This document contains no calculations or measurements, only machine-learned estimates of what each named method would give. Some random noise has been added.

For the Ag_i defect at the interface of HfOs on Si(110) (remark: an idealized interface), we find the ML-predicted r2SCAN segregation energy (energy change on moving the dopant from inside the semiconductor to its most stable interface site) to be about -1.7 eV.
For a system consisting of the 1NN complex of Si substituting for O with N on the O sublattice in fluorite CeO2, the ML-predicted HSE06 pair stabilization energy (energy saved by combining two neutral defects into a neutral complex) is 0.36 eV.
For interstitial Fe immediately neighbouring substitutional As on the Ge site in SiGe (F-43m) (remark: all defects neutral), we find the ML-predicted HSE06 pair binding energy to be 0.4 eV.
With exchange and correlation described by ML-predicted HSE06, the defect-defect binding energy for a single Fe interstitial with one F atom in place of a host Si atom as its nearest neighbour in SiGe, ordered as zinc blende (the real alloy is random) (remark: all defects neutral) is about 2.1 eV.
Evaluating the pairwise binding energy for a pair of adjacent defects in hafnon, HfSiO4 comprising an extra H atom between lattice sites and vanadium at a site normally held by Hf (remark: all defects neutral) with ML-predicted HSE06 gives 2.3 eV.
In this work, the best-site segregation energy for the Mo/Ge(110) heterointerface hosting the Mo_i defect (remark: an idealized interface) at the ML-predicted r2SCAN level is -3.3 eV.
Going by ML-predicted r2SCAN, the work of separation after relaxation for the Ir(001)/ZrSiO4(100) (zircon structure) interface after the addition of 1/2 ML of Mn (remark: not checked against measurements) should be 1.3 J/m².
Applied to a dopant-vacancy complex of composition BiV in silicon after capturing interstitial Al, ML-predicted HSE06 gives the incremental binding energy (separate cluster and interstitial minus the combined complex, all neutral) as about 5.1 eV.
Checked the ML-predicted r2SCAN work of separation (relaxed separated slabs minus the joined interface, per unit area, with the impurity on its preferred side) for Ag(001) on fluorite-type CaF2(111) with Ti impurities at 6.7e14 cm⁻² where the two meet (remark: not checked against measurements) and got about 1.22 J/m2.
Next is the P-on-W substitution with Te occupying one Se site as its nearest neighbour in bulk 2H-WSe2, where ML-predicted HSE06 puts the association energy (energy released on pairing, with all species neutral) at about 0.4 eV.
Going by ML-predicted HSE06, the neutral-interstitial binding energy for an interstitial Co atom trapped by the Te4V cluster in germanium should be about 1.7 eV.
Property: work of separation (relaxed separated slabs minus the joined interface, per unit area, with the impurity on its preferred side); system: RuAl(110) on B-ended ZrB2(0001) (aluminium diboride structure) with S impurities at 1.2e15 cm⁻² trapped beneath the film (remark: this method has passed no lab check, and failed one on pairs that react); ML-predicted r2SCAN+rVV10 value: 0.80 J/m².
With the ML-predicted r2SCAN+rVV10 functional, the relaxed work of separation (impurity left on the energetically preferred surface) for Al3Sc(111) on rutile-type MgF2(110) with F at a coverage of 1.00 ML between them (remark: this method failed a lab check: a work of adhesion's change between two substrates) works out to 0.9 J/m².
